Estimates for ideal, clean interfaces

Within ML-predicted r²SCAN+rVV10, Cmcm ZrSi2(010) on P-3m1 SrZn2P2(10-11) (remark: this method failed a lab check: work of separation) is found to have a work of separation W_sep of 1.46 J/m².